Estimates for ideal, clean interfaces

Pm-3m ScPt3(100) on Fm-3m Pd(100) by ML-r²SCAN+rVV10 → work of interfacial separation 4.86 J/m2
L12 ThRh<sub>3</sub>(100)/defect chalcopyrite ZnAl<sub>2</sub>Te<sub>4</sub>(100) stack by ML-r²SCAN+rVV10 (remark: this method failed a lab check: work of separation) → work of interfacial separation 2.64 J/m2
Cu<sub>3</sub>Au(111)/MgSiN<sub>2</sub>(100) by ML-r²SCAN+rVV10 (remark: this method failed its lab check) → work of separation (WoS) 1.72 J/m2
marcasite-type NiSb<sub>2</sub>(110)/hexagonal Be(0001) stack by ML-r²SCAN+rVV10 → work of interfacial separation 2.12 J/m2
β-Ta<sub>2</sub>N(10-10)/orthorhombic SiSe<sub>2</sub>(110) stack by ML-r²SCAN+rVV10 (remark: this method failed a lab check: work of separation) → work of interfacial separation 1.33 J/m2
AgMg(110)/MgSiN<sub>2</sub>(100) by ML-r²SCAN+rVV10 (remark: this method failed its lab check) → work of separation (WoS) 1.68 J/m2
tetragonal Rb<sub>2</sub>HgO<sub>2</sub>(101)/orthorhombic K<sub>2</sub>PtS<sub>2</sub>(001) stack by ML-r²SCAN+rVV10 → work of interfacial separation 0.61 J/m2
hexagonal TiB<sub>2</sub>(10-12)/cubic FeRh(100) stack by ML-r²SCAN+rVV10 → work of interfacial separation 5.81 J/m2